Estimated by a model fitted to DFT

We ran ML-r2SCAN+rVV10 on B2 ThTe(110) deposited on cubic Ge(100) (remark: this method failed a lab check: work of separation) and found that its work of separation is 1.64 J/m². We ran ML-r2SCAN+rVV10 on tetragonal Ni$_3$P(100) deposited on rhombohedral Ni$_3$S$_2$(10$\bar{1}$1) and found that its work of separation is 2.22 J/m². When CuAu-type NbIr(101) deposited on monoclinic TaS$_3$(10$\bar{1}$) is calculated with ML-r2SCAN+rVV10, the work of separation is 1.66 J/m². When I4/mmm In(101) on Cm ScAl3N4(010) [wurtzite (11-20)] is calculated with ML-r2SCAN+rVV10 (remark: this method failed a lab check: work of separation), the work of separation is 0.94 J/m². When F-43m InAs(100) on Fm-3m Cs2GeF6(110) is calculated with ML-r2SCAN+rVV10, the work of separation is 0.3 J/m². We ran ML-r2SCAN+rVV10 on tetragonal FePt(001) deposited on orthorhombic Ag$_2$BaSnS$_4$(010) (remark: this method failed a lab check: work of separation) and found that its work of separation is 2.39 J/m². When Re(0001) on PdSi(111) (MnP structure) is calculated with ML-r2SCAN+rVV10 (remark: this method has passed no lab check, and failed one on pairs that react), the work of separation is 3.85 J/m². When CrB-type NiB(111) deposited on cubic PtP$_2$(110) is calculated with ML-r2SCAN+rVV10 (remark: this method failed a lab check: work of separation), the work of separation is 2.09 J/m².